A fitted model's guesses (not first-principles results)

Calculations on tetragonal Ti2CrSi2 (space group P4/mbm, #127) with ML-r2SCAN meta-GGA yield a modulus of rigidity of 113 GPa.
With ML-r2SCAN meta-GGA, we obtain for In2Y3O6N (space group R-3m) a modulus of rigidity of 65 GPa.
With ML-GGA-PBEsol, we obtain for monoclinic Ac3Mn2Nb4Cr6Os (space group P2/m, #10) a modulus of rigidity of 39.7 GPa.
With ML-r2SCAN meta-GGA, we obtain for monoclinic Sc6GaP2S3 (space group C2/m, #12) a modulus of rigidity of 62 GPa.
With ML-r2SCAN+rVV10, we obtain for monoclinic SiOsBr6 (space group P2_1/c, #14) a modulus of rigidity of 7.5 GPa.
Calculations on tetragonal LiSn4Se5 (space group I4/m, #87) with ML-r2SCAN+rVV10 yield a modulus of rigidity of 23.9 GPa.
Calculations on tetragonal MgCaZrNbO6 (space group P4mm, #99) with ML-r2SCAN meta-GGA yield a modulus of rigidity of 83 GPa.
Calculations on NaGeTaO5 (space group P21/c) with ML-r2SCAN meta-GGA yield a modulus of rigidity of 51 GPa.
With ML-r2SCAN meta-GGA, we obtain for rhombohedral Y4Sb3Te5 (space group R3, #146) a modulus of rigidity of 28.4 GPa.
With ML-r2SCAN meta-GGA, we obtain for hexagonal ordered SrZn2As0.25P1.75 (space group P6_3/mmc, #194) a modulus of rigidity of 45.6 GPa.
Calculations on tetragonal CoVO4 (space group I4_1md, #109) with ML-r2SCAN+U yield a modulus of rigidity of 121 GPa.
With ML-r2SCAN+rVV10, we obtain for triclinic C3H9AsN6O4 (space group P-1, #2) a modulus of rigidity of 8.8 GPa.